film of 4H-CdBr2(0001) on cubic PbS(100) / ML-r2SCAN+rVV10 with HSE06 band edges / valence offset (film less substrate) -3.54 eV
film of face-centered cubic Pt(111) on hexagonal InGaO3(11-20), fit 2 / ML-r2SCAN+rVV10 with HSE06 band edges (remark: this method failed a lab check) / electron barrier 0.80 eV
a-Ge–Te–S (7 at.% Ge, 72 at.% Te and 21 at.% S) / ML-r2SCAN+rVV10 (remark: a learned potential made the glass) / density 5.08 g/cm³
Chevrel-phase Mo6SnSe8 / ML-r2SCAN / bulk modulus 61 GPa
Co8Pd in Pm-3m / ML-PBEsol / phonon-limited resistivity at 300 K 3.20 μΩ cm
C6H12FeN8O2 in #15 / ML-r2SCAN+rVV10 and HSE06 / electronic permittivity 2.67
Hf2Sr3S7 in #2 / ML-r2SCAN and r2SCAN+rVV10 / static dielectric constant 26.0
Au3PdAgHf3 in #193 / ML-r2SCAN, from the Fermi surface / mean plasma frequency 3.07 eV
(010)-oriented SnZn5Sc2 surface in #63 / ML-r2SCAN / surface energy 1.15 J/m2
a-Si-Hf-O-N (cation ratio Si:Hf = 65:35, N/(N+O) = 0.48) / ML-r2SCAN+rVV10 (remark: a learned potential made the glass) / density 5.36 g/cm³
LiY3AlVC2 in P-6m2 / ML-r2SCAN / predicted band gap 0.00 eV
Sc4Zn3Rh in P4/mmm / ML-r2SCAN / plasma frequency 4.19 eV